Formula, Theory, n-type barrier height [eV]
film of Na (110) on BN (110) (zinc blende type), ML-r2SCAN+rVV10 with HSE06 band edges, 1.45
film of Al (111) on K2NiF4-type Sr2TiO4 (001), ML-r2SCAN+rVV10 with HSE06 band edges, -0.16
Ru(0001) on YOF(0001) (rhombohedral oxyfluoride structure), ML-r2SCAN+rVV10 with HSE06 band edges, 3.09
film of Ir (001) on orthorhombic perovskite-type NaTaO3 (120), ML-r2SCAN+rVV10 with HSE06 band edges, 0.86
film of Rh (111) on BaO-terminated cubic perovskite-type BaSnO3 (001), ML-r2SCAN+rVV10 with HSE06 band edges, 0.06
Ni(111) on BaO-ended BaSnO3(001) (cubic perovskite structure), ML-r2SCAN+rVV10 with HSE06 band edges, -0.19
film of Sb (0001) on lithiophosphate-type Li3PO4 (110), ML-r2SCAN+rVV10 with HSE06 band edges, 5.33
film of CuAu (101) on monazite-type LaPO4 (001), ML-r2SCAN+rVV10 with HSE06 band edges, 3.57
film of Rh (001) on M′-fergusonite-type YTaO4 (−111), ML-r2SCAN+rVV10 with HSE06 band edges, 2.27
film of Ag (111) on SiC (110) (zinc blende type), ML-r2SCAN+rVV10 with HSE06 band edges, 0.56
film of Ni (001) on BaO-terminated cubic perovskite-type BaSnO3 (001), ML-r2SCAN+rVV10 with HSE06 band edges, -0.28
film of Cu (001) on rock salt-type MgO (110), ML-r2SCAN+rVV10 with HSE06 band edges, 3.09
film of Pb (001) on orthorhombic perovskite-type CaTiO3 (100), ML-r2SCAN+rVV10 with HSE06 band edges, 0.23
film of Au (001) on GeO2 (0001) (quartz type), ML-r2SCAN+rVV10 with HSE06 band edges, 0.61
film of K (110) on rock salt-type SrO (001), ML-r2SCAN+rVV10 with HSE06 band edges, 1.51
film of Hf (0001) on K-terminated cubic perovskite-type KMgF3 (001), ML-r2SCAN+rVV10 with HSE06 band edges, 2.93
film of Cu (111) on Si3N4 (10−10) (α-silicon nitride type), ML-r2SCAN+rVV10 with HSE06 band edges, 4.12
film of CuZn (110) on ZrO2 (110) (polar orthorhombic hafnia type), ML-r2SCAN+rVV10 with HSE06 band edges, 2.05
Os(0001) on NaF(110) (rock salt structure), ML-r2SCAN+rVV10 with HSE06 band edges, 3.76
film of Ni (001) on X2 oxyorthosilicate-type Y2SiO5 (001), ML-r2SCAN+rVV10 with HSE06 band edges, 3.26
film of Hf (0001) on wolframite-type ZnWO4 (010), ML-r2SCAN+rVV10 with HSE06 band edges, 0.42
film of Fe (110) on scheelite-type HfGeO4 (112), ML-r2SCAN+rVV10 with HSE06 band edges, 2.54
Au(111) on Ta2O5(110) (B-type pentoxide structure), ML-r2SCAN+rVV10 with HSE06 band edges, 2.71
film of Tl (0001) on β-YF3-type YF3 (010), ML-r2SCAN+rVV10 with HSE06 band edges, 3.11